Output of a DFT surrogate for possibly hypothetical materials:

formula & functional & remark & work of separation W$_{sep}$ [J/m^2] \\
\hline
Pm-3m ThTe(110) on F-43m AlAs(110) & ML-r²SCAN+rVV10 & this method failed a lab check & 1.32 \\
Fm$\bar{3}$m CaS(100)/Fd$\bar{3}$m PrMg$_{2}$(111) interface & ML-r²SCAN+rVV10 & this method failed a lab check & 0.91 \\
Fm-3m NaCl(100) on Fm-3m Al(111) & ML-r²SCAN+rVV10 & this method failed a lab check & 0.32 \\
Pca2$_{1}$ ZrO$_{2}$(110)/Ia$\bar{3}$ Dy$_{2}$O$_{3}$(110) interface & ML-r²SCAN+rVV10 & this method failed a lab check & 3.29 \\
P42/mnm NiF2(100) on F-43m CdSe(110) & ML-r²SCAN+rVV10 & this method failed a lab check & 0.60 \\
I4/mmm In(101)/P6$_{3}$/mmc BN(0001) interface, fit 2 & ML-r²SCAN+rVV10 & this method failed a lab check & 0.34 \\
F$\bar{4}$3m InAs(110)/Fm$\bar{3}$m NiSi$_{2}$(110) interface, fit 2 & ML-r²SCAN+rVV10 & this method failed a lab check & 1.25 \\
P6$_{1}$ In$_{2}$Se$_{3}$(10$\bar{1}$0)/Pnma LaLuO$_{3}$(001) interface & ML-r²SCAN+rVV10 & this method failed a lab check & 0.92 \\
Pnma LaYO3(110) on Fm-3m PtIn2(111) & ML-r²SCAN+rVV10 & this method failed a lab check & 1.13 \\
Fm$\bar{3}$m LaN(100)/F$\bar{4}$3m InSb(110) interface & ML-r²SCAN+rVV10 & this method failed a lab check & 0.63 \\
P2$_{1}$/m ZrTe$_{3}$(001)/Fm$\bar{3}$m PbF$_{2}$(110) interface & ML-r²SCAN+rVV10 & this method failed a lab check & 0.28 \\
P-3m1 PtSe2(0001) on C2/c Cu6Sn5(001), fit 3 & ML-r²SCAN+rVV10 & this method failed a lab check & 0.76 \\